formula & symmetry & system & method & ionization potential [eV] \\
\hline
ordered CdSe0.25S0.75 & I-42m & (102) surface plane & ML-r²SCAN+rVV10 & 6.2 \\